Machine-learned estimates follow: all values approximate what the named method would give, and none is a calculation or measurement. Some random noise has been added.

The short answer is that the surrogate HSE06 pairing energy for neutral defects (isolated defects minus complex) for the W–W complex (W_Ge–Wᵢ) in zinc-blende SiGe (alloy with ordered site occupancy) is 1.7 eV.
Here the Eb for neutral defects (energy cost of separating the pair) for Nb on Si's site next to interstitial Cl in diamond cubic Si (Fd-3m) is given by surrogate HSE06 as 2.61 eV.
Result for a single lithium interstitial added to a vacancy whose nearest neighbours include two Bi in Si, surrogate HSE06 level, neutral-interstitial binding energy: about 1.1 eV.
This section concerns the dopant-decorated vacancy SbCV in diamond-cubic Ge (#227), whose total neutral-cluster binding energy in surrogate HSE06 is 1.8 eV.
The binding energy (positive if they attract) (between neutral defects) obtained with surrogate HSE06 for Hf on Si's site next to interstitial Cr in diamond cubic Si (Fd-3m) is 1.1 eV.
As for interstitial Sc next to interstitial Zn in zinc-blende SiGe (F-43m, an ordered alloy), the binding energy (neutral defects, positive if bound) with surrogate HSE06 comes out at about 0.9 eV.
Turning to a copper–tin defect pair (Cu_Si–Sn_Si) in diamond cubic Si (Fd-3m, #227), the surrogate HSE06 E_b for neutral pair from neutral constituents (positive means attraction) amounts to 0.4 eV.
In this work, the stepwise interstitial binding energy for iron at an interstitial site trapped by a vacancy whose nearest neighbours include one Sn in Si-I (remark: all defects neutral) at the surrogate HSE06 level is 2.8 eV.
